Predictions of a model fitted to DFT.

Compound, Symmetry, Method, Plasma energy ħω_p [eV]
Ta₂WFe, "P4/mmm, no. 123", ML-r2SCAN, 4.8
Ca2Cu3In5, Ibam, ML-r2SCAN, 5.0
ScNi2Al3, P6/mmm, ML-r2SCAN, 4.4
CaYZn₁₂Ni₅, "Amm2, no. 38", ML-r2SCAN, 4.0
Zr₄Sc₂V₂ZnPt₁₉, "Imm2, no. 44", ML-r2SCAN, 2.6
Cu₇GeTe₆, "R3, no. 146", ML-r2SCAN+rVV10, 2.7
BaSb₂P, "C2/m, no. 12", ML-r2SCAN+rVV10, 1.6
Sc₆MnAs₂, "P6̄2m, no. 189", ML-r2SCAN, 1.6
Sc₂CoRu, "Fm3̄m, no. 225", ML-r2SCAN, 4.6
Sr₇Hf₂Zn₁₄AsRh₁₉, "Pmmn, no. 59", ML-r2SCAN, 2.8
Sc5Sb, P4/mmm, ML-r2SCAN, 2.4
Th₂AgZnSi₂, "Pmm2, no. 25", ML-r2SCAN+rVV10, 2.8